Estimated by a model fitted to DFT

Formula & Symmetry & Case & Method & Remark & Result \\
\hline
wurtzite BeO & - & Ta–Fe defect pair (Ta_{Be}–Feᵢ) & surrogate HSE06 & shallow levels aren't counted & (+/0) defect level above the top of the valence band 6.91 eV \\
diamond cubic Si & Fd-3m, no. 227 & As–Co defect pair (As_{Si}–Coᵢ) & ML-HSE06 & - & complex binding energy (neutral defects, positive if bound) 0.22 eV \\
rutile SnO2 & P42/mnm & N on O's site next to Zr on Sn's site & ML-predicted HSE06 & shallow levels aren't counted & (3+/2+) defect level above the top of the valence band 0.87 eV \\
beta-N₄Si₃ & P6₃/m, no. 176 & B–Zr defect pair (B_{Si}–Zr_{Si}) & ML-predicted HSE06 & - & complex binding energy (B_{Si}′ + Zr_{Si}′′ → (B_{Si}–Zr_{Si})′′′, positive if bound) -0.56 eV \\
Cu2O & Pn-3m & Br migration by the interstitial mechanism, cuprite, charge +1 & estimated r2SCAN & - & migration barrier 0.41 eV \\
zinc-blende GaAs & F-43m & As on Ga's site next to Ge on Ga's site & ML-predicted HSE06 & - & complex binding energy (As_{Ga}× + Ge_{Ga}• → (As_{Ga}–Ge_{Ga})•, positive if bound) 0.08 eV \\
θ-Al₂O₃ & C2/m, no. 12 & Ni–C defect pair (Ni_{Al}–Cᵢ) & ML-HSE06 & - & complex binding energy (n-type limit, EF = Ec, positive if bound) -0.66 eV \\
GeO2 & P3121 & B migration by the interstitial mechanism, α-quartz, charge +3 & ML-predicted r2SCAN & - & migration barrier 0.82 eV \\
zinc-blende SiGe & F-43m & Sn on Ge's site next to a vacancy of Si, an ordered alloy & ML-HSE06 & - & complex binding energy (neutral defects, positive if bound) 0.78 eV \\
alpha-quartz O₂Si & - & C–Na defect pair (C_{O}–Na_{Si}) & estimated HSE06 & - & complex binding energy (p-type limit, EF = Ev, positive if bound) 7.25 eV \\
4H-CSi & - & Biᵢ diffusion, neutral charge state & ML-predicted r2SCAN & - & migration barrier 1.9 eV \\
monoclinic HfO₂ & - & As–N defect pair (As_{O}–N_{O}) & ML-estimated HSE06 & shallow levels aren't counted & (6+/4+) defect level above the top of the valence band 1.24 eV \\